Learned estimates of DFT results for possibly hypothetical materials (not simulated directly):

K₂Zn₃F₈ (C2/m, #12) by ML-DFT (r2SCAN) → hole eff. mass 10.0 m_e
HfZr₂MoCl₁₆ (I4/mmm, #139) by ML-r2SCAN+rVV10 → hole eff. mass 9.1 m_e
Cu₂BeGeSe₃S (Cm, #8) by ML-HSE06 + SOC → hole eff. mass 0.54 m_e
Cs₂ZnPtCl₆ (I4/mmm, #139) by ML-r2SCAN+rVV10 → hole eff. mass 1.55 m_e
NaTlZrF₆ (P312, #149) by ML-DFT (r2SCAN) → hole eff. mass 1.60 m_e
Rb₃KW₂O₈ (P-3m1, #164) by ML-DFT (r2SCAN) → hole eff. mass 9.5 m_e
Sr₂SiSe₄ (P2₁/m, #11) by ML-r2SCAN+rVV10 → hole eff. mass 0.73 m_e
Tl₂TcI₂F₄ (C2/m, #12) by ML-r2SCAN+rVV10 → hole eff. mass 2.48 m_e